# ML estimates for real and hypothetical materials

[ML-r2SCAN meta-GGA] MgZnCdCuTe4 (P-1, #2): shear modulus G = 12.2 GPa
[ML-r2SCAN meta-GGA] Yb2Lu4TiAg19 (Fd-3m, #227): shear modulus G = 29.6 GPa
[ML-r2SCAN meta-GGA] SrMgSi2O6 (Ibca, #73): shear modulus G = 60 GPa
[ML-r2SCAN meta-GGA] CrW2UO12 (P1): shear modulus G = 29.9 GPa
[ML-r²SCAN+rVV10] YNb5Ga2Os2W (I-4): shear modulus G = 72 GPa
[ML-r2SCAN meta-GGA] Pd7Cu2Ag3 (Fmmm): shear modulus G = 44.9 GPa
[ML-r2SCAN meta-GGA] CaV2Al20 (Fd-3m): shear modulus G = 65 GPa
[ML-r²SCAN+rVV10] KY2InSe4 (P422, #89): shear modulus G = 25.9 GPa
[ML-r2SCAN meta-GGA] NaBeN (Cmce, #64): shear modulus G = 41.2 GPa
[ML-r2SCAN meta-GGA] Pr5Ga3 (I4/mcm, #140): shear modulus G = 20.3 GPa
[ML-DFT (PBEsol)] Ta8Tl2Al2N5 (P-3m1, #164): shear modulus G = 76 GPa
[ML-r²SCAN+rVV10] LiDyS2 (R-3m): shear modulus G = 33.5 GPa
[ML-r2SCAN meta-GGA] Ga21NiB7 (P-1, #2): shear modulus G = 39.9 GPa
[ML-r²SCAN+rVV10] GeV3OS4 (P3, #143): shear modulus G = 33.3 GPa
[ML-r2SCAN meta-GGA] HfMg2Zn6Cu4Rh2 (P2/m, #10): shear modulus G = 53 GPa
[ML-r²SCAN+U] Ca8V3WO19 (R3): shear modulus G = 37.1 GPa